1. Co5Ni (P4/mmm, No. 123): ML-r²SCAN current spin polarisation P 52 %
2. La2NiRhSe6 (C2/m): ML-r2SCAN+U current spin polarisation P 41 %
3. SrLa2Ir (R3m, No. 160): ML-r²SCAN current spin polarisation P -2 %
4. Y6FeP4 (Cmcm, No. 63): ML-r2SCAN+rVV10 current spin polarisation P 3 %